We used a machine-learned model to estimate what the named method would give for every value below; these are not calculations or measurements. Some random noise has been added.

This section concerns an interstitial Zr atom and a single Co atom replacing Ge on neighbouring sites in SiGe, ordered as zinc blende (the real alloy is random), whose neutral binding energy (referenced to the two isolated neutral defects, positive if pairing is favoured) in ML-estimated HSE06 is about 2.2 eV.
Using ML-estimated HSE06, we find that the pair binding energy (energy of the isolated neutral defects minus that of the neutral pair) for a single Mn atom replacing Ce next to a single Ce vacancy in fluorite CeO2 is 0.9 eV.
As for interstitial Cl with substitutional Bi on the F site as its nearest neighbour in CaF2, the neutral-pair binding energy with ML-estimated HSE06 comes out at 4.6 eV.
With ML-estimated HSE06, the pair binding energy (energy of the isolated neutral defects minus that of the neutral pair) for a complex of Ti at an interstitial site and the O interstitial at nearest-neighbour separation in ZnO (P63mc) is 4.68 eV.
Applied to an extra Zr atom between lattice sites as a nearest neighbour of Cu at an interstitial site in SiGe (F-43m), ML-estimated HSE06 gives the pair stabilization energy (energy saved by combining two neutral defects into a neutral complex) as 0.6 eV.
The ML-estimated r2SCAN segregation energy (dopant energy at the best interface site minus that inside the semiconductor) for Ni on Si(001) with a single Pt interstitial at the interface (remark: an idealized interface) is -2.3 eV.
The short answer is that the ML-estimated r2SCAN best-site segregation energy (interface minus semiconductor interior) for an extra F atom between lattice sites at the interface that Si(110) forms with Zr3Au (relaxed from COD 1510331) (remark: an idealized interface) is -1.5 eV.
Evaluating the binding energy for the Ge monovacancy paired with an extra Na atom between lattice sites at nearest-neighbour distance in SiGe (F-43m) (remark: all defects neutral) with ML-estimated HSE06 gives 1.2 eV.
Question: For the 1NN complex of a single Cl atom replacing O with Zr at a site normally held by Ti in rutile TiO2, what is the pair binding energy (energy of the isolated neutral defects minus that of the neutral pair) in ML-estimated HSE06? Answer: about 0.7 eV.
The interface segregation energy (referenced to the dopant inside the semiconductor, negative if the best interface site attracts it) that ML-estimated r2SCAN assigns to the VPt2 (relaxed from COD 1538092)/Si(110) interface with one Ni atom in an interstitial position (remark: an idealized interface) is -1.19 eV.
